Surrogate-model predictions for materials that may not exist (not calculations).

[ML-DFT-r2SCAN] BaCaGaF7 in P2/c, No. 13: compression modulus = 65 GPa
[ML-DFT-r2SCAN] Co2Pt3Zn3 in R-3m, No. 166: compression modulus = 191 GPa
[ML-DFT-r2SCAN] CoPt2B2C in I4/mmm, No. 139: compression modulus = 263 GPa
[ML-DFT-r2SCAN] CaZrSiO5 in I212121, No. 24: compression modulus = 129 GPa
[ML-r²SCAN+rVV10] HgZn5O6 in P31m: compression modulus = 141 GPa
[ML-DFT-PBEsol] Th3TiCo6Sb2 in Imm2, No. 44: compression modulus = 138 GPa
[ML-DFT-r2SCAN] Ni3Si4 in Cmmm, No. 65: compression modulus = 174 GPa
[ML-DFT-r2SCAN] ZnZrN2 in Pna21, No. 33: compression modulus = 146 GPa
[ML-DFT-r2SCAN] ZnNi4Sb4Pd6Pt9 in P3m1, No. 156: compression modulus = 186 GPa
[ML-r²SCAN+rVV10] C4H14F6N2O6P2Hf2 in P21/c, No. 14: compression modulus = 29.1 GPa
[ML-DFT-r2SCAN] BaSrCa2Ge2 in Pc, No. 7: compression modulus = 32.5 GPa
[ML-r²SCAN+U+rVV10] Cu5O6 in P-3c1: compression modulus = 124 GPa
[ML-DFT-r2SCAN] NpGd2N3 in Pnma, No. 62: compression modulus = 160 GPa
[ML-DFT-r2SCAN] YMg14UB3Pd in R-3m, No. 166: compression modulus = 55 GPa
[ML-DFT-r2SCAN] Cr2RuMo3 in I4/mmm, No. 139: compression modulus = 231 GPa
[ML-DFT-r2SCAN] La4Y3Mg in P4/mmm, No. 123: compression modulus = 31.5 GPa
[ML-DFT-r2SCAN] Co3Au in P4/nmm, No. 129: compression modulus = 181 GPa
[ML-DFT-r2SCAN] CdAg8SnTe9Se4 in P31m, No. 157: compression modulus = 42.2 GPa
[ML-DFT-r2SCAN] NbRhIrIn in I-4m2, No. 119: compression modulus = 230 GPa
[ML-DFT-r2SCAN] Zr3ZnC in Cmcm, No. 63: compression modulus = 130 GPa
[ML-r²SCAN+rVV10] SrPbSe2 in Immm, No. 71: compression modulus = 49.1 GPa
[ML-DFT-r2SCAN] V9InSn2 in P-3c1: compression modulus = 117 GPa
[ML-DFT-r2SCAN] BaMg2Zn2Ge2 in R-3m, No. 166: compression modulus = 51.0 GPa
[ML-DFT-r2SCAN] Ta10MoSb5 in I422, No. 97: compression modulus = 190 GPa
[ML-DFT-r2SCAN] GaSiTeP in I-42d, No. 122: compression modulus = 45.9 GPa
[ML-DFT-r2SCAN] Nb4Si2Sb3Rh24 in R-3m, No. 166: compression modulus = 250 GPa
[ML-DFT-r2SCAN] LaSb2PdZn in I4mm, No. 107: compression modulus = 79 GPa
[ML-r²SCAN+U] CsCuZnF6 in Cm, No. 8: compression modulus = 60 GPa
[ML-DFT-r2SCAN] Mn3RuGaSb5 in P63mc, No. 186: compression modulus = 68 GPa
[ML-DFT-r2SCAN] Ni2TaAl in F-43m: compression modulus = 211 GPa
[ML-DFT-PBEsol] NbTi2C3 in Immm, No. 71: compression modulus = 291 GPa
[ML-DFT-r2SCAN] YLa2GeN in P4/mmm: compression modulus = 84 GPa